Surrogate-model predictions

Mg(10-11) (P6_3/mmc) deposited on FeF2(101) (P4_2/mnm) | surrogate r²SCAN+rVV10 (remark: this method failed a lab check: work of separation) | work of separation 1.7 J/m²
ZrN(100) (Fm-3m) deposited on Cu2HgSiTe4(001) (I-42m) | surrogate r²SCAN+rVV10 (remark: this method failed a lab check: work of separation) | work of separation 1.1 J/m²
Po(100) (Pm-3m) deposited on Ca3VN3(001) (Cmcm) | surrogate r²SCAN+rVV10 (remark: this method failed a lab check: work of separation) | work of separation 1.3 J/m²
Sr3SiO5(100) (P4/ncc) deposited on Ag2ZnSiO4(010) (Pc) | surrogate r²SCAN+rVV10 | work of separation 1.2 J/m²
NiO(100) (Fm-3m) deposited on YCuO2(11-20) (P6_3/mmc) | surrogate r²SCAN+rVV10 | work of separation 1.4 J/m²
Ni2B(101) (I4/mcm) deposited on ScNi2(100) (Fd-3m) | surrogate r²SCAN+rVV10 | work of separation 4.1 J/m²
BaAg5(11-21) (P6/mmm) deposited on TiAl3(112) (I4/mmm) | surrogate r²SCAN+rVV10 | work of separation 2 J/m²
TiB2(0001) (P6/mmm) deposited on CaWO4(001) (I4_1/a) | surrogate r²SCAN+rVV10 (remark: this method failed a lab check: work of separation) | work of separation 2.6 J/m²
P-6m2 MoP(0001) on Fd-3m TiW(100) [bcc (100)] | surrogate r²SCAN+rVV10 | work of separation 5 J/m²
AgAlO2(10-10) (P6_3/mmc) deposited on CuGaO2(01-12) (R-3m) | surrogate r²SCAN+rVV10 | work of separation 1.3 J/m²
ThNi2(10-11) (P6/mmm) deposited on Ti3AlC(111) (Pm-3m) | surrogate r²SCAN+rVV10 | work of separation 3.8 J/m²
IrGe(001) (Pnma) deposited on PbTiO3(100) (Pm-3m) | surrogate r²SCAN+rVV10 (remark: this method failed a lab check: work of separation) | work of separation 1.2 J/m²
RuO2(100) (P4_2/mnm) deposited on Ge(100) (Fd-3m) | surrogate r²SCAN+rVV10 (remark: this method failed a lab check: work of separation) | work of separation 2 J/m²
TiN(100) (Fm-3m) deposited on RbLuS2(10-14) (R-3m) | surrogate r²SCAN+rVV10 (remark: this method failed a lab check: work of separation) | work of separation 0.7 J/m²
HoTl(111) (Pm-3m) deposited on PdCoO2(0001) (R-3m) | surrogate r²SCAN+rVV10 | work of separation 4.6 J/m²
Pm-3m YPt3(110) on F-43m CuI(110) | surrogate r²SCAN+rVV10 (remark: this method failed a lab check: work of separation) | work of separation 1.7 J/m²